Machine-learning estimates for real and hypothetical materials (not calculations)

We ran ML-r2SCAN meta-GGA on Ta12Sn3Sb (Pmmm) and found that its formation energy is -0.09 eV per atom.

We ran ML-r2SCAN meta-GGA on Ba2Nb7O10 (barium niobium oxide) (I4/mmm, No. 139) and found that its bulk modulus is 187 GPa.

When InSb/Cd0.8125Mg0.1875S on AlAs0.5625Sb0.4375(110) is calculated with ML-HSE06+SOC (remark: this method failed a lab check), the electron barrier from the first layer into the second is -0.04 eV.

We ran ML-r2SCAN meta-GGA on HfP2O7 (P212121, No. 19) and found that its shear modulus is 41.1 GPa.

We ran ML-r2SCAN meta-GGA on the La-Y-Pd-Sn compound LaYPd4Sn2 (Immm, No. 71) and found that its plasma frequency is 3.95 eV.

When a Cl-site vacancy (V_Cl) in NbI2Cl2 (Immm, No. 71) is calculated with ML-DD-RSH-CAM (remark: further charges may be stable), the transition level above valence band (+1/0) is 1.51 eV.

We ran ML-r2SCAN+rVV10 on Pt at infinite dilution in Bi (R-3m, No. 166) and found that its heat of solution from its element is 0.73 eV.

We ran ML-r2SCAN with HSE06 band edges on a Zn-site vacancy (V_Zn) in Li2ZnBe2O4 (lithium zinc beryllium oxide) (Cm, No. 8) (remark: further charges may be stable) and found that its transition level above valence band (0/-1) is 1.36 eV.

When V_O migration in Ac2CuO4 (actinium copper oxide) (P4/ncc, No. 130) (ion charge: -2, path: the easiest) is calculated with ML-r2SCAN on a learned potential's paths, the migration barrier is 0.70 eV.

We ran ML-r2SCAN meta-GGA on Zn3MoO6 (P31m) and found that its hole mass is 2.66 m_e.

We ran ML-BEEF-vdW, on RPBE's structures on a (001)-oriented TiTe11P2Ir5Au7 surface (P1, No. 1) and found that its adsorption energy of H by BEEF-vdW is -0.15 eV.

We ran ML-r2SCAN meta-GGA on Fe4PtSn5 (P4/mmm) and found that its bulk modulus is 99 GPa.

We ran ML-r2SCAN meta-GGA on a neutral Se vacancy in Ti12BiMg3Al5Se27 (P1) (Se-rich) and found that its formation energy is 3.27 eV.

When Cs2K2Th2TiS8 (Cm) is calculated with ML-r2SCAN and r2SCAN+rVV10, the static dielectric constant is 12.6.

When Mo with Rh in solid solution (600 K) is calculated with ML-r2SCAN meta-GGA, the free energy of segregation to grain boundaries is -1.25 eV.

We ran ML-r2SCAN+rVV10 with HSE06 band edges on trigonal Si3N4 (10-10) with a monoclinic ScTaO4 (110) overlayer and found that its valence offset (film less substrate) is -2.29 eV.

We ran ML-r2SCAN with HSE06's shift on amorphous Zr30Cr29La25Hf16 oxide (remark: a learned potential made the glass; this method failed a lab check) and found that its estimated Tauc gap is 4.00 eV.

We ran ML-r2SCAN meta-GGA on amorphous Si0.67Al0.2Ba0.13O1.04N0.49 (remark: a learned potential made the glass) and found that its static dielectric constant is 7.8.

When OsZnPd18Co20 (I4/m) is calculated with ML-r2SCAN meta-GGA, the estimated band gap is 0.00 eV.

We ran ML-r2SCAN meta-GGA on Ba3Si2Sn9Bi12O43 (C2, No. 5) and found that its mean electron effective mass is 0.79 electron masses.

We ran ML-r2SCAN+rVV10 on Na4Cs2SbAs (P-6m2) and found that its mean electron effective mass is 0.153 electron masses.

We ran ML-DFT (PBEsol) on the Sc-Ti-Al compound Sc2TiAl3 (R-3m, No. 166) and found that its estimated band gap is 0.00 eV.

We ran ML-r2SCAN+U on CsRb2Mo3O6 (cesium rubidium molybdenum oxide) (P-3m1, No. 164) and found that its formation energy is -1.82 eV per atom.

We ran ML-HSE06 hybrid DFT on Y4Br3N2ClF2 (Ibam, No. 72) and found that its estimated band gap is 4.13 eV.